A fitted model's guesses for possibly hypothetical materials (not simulated directly).

With ML-r²SCAN+rVV10, we obtain for Ta2TeSe2(001) surface (space group P2_1/m, monoclinic) an electron work function of 4.69 eV.
Calculations on TlAg2ICl6(011) surface (space group P1, triclinic) with ML-r²SCAN+rVV10 yield a surface energy γ of 0.20 J/m2.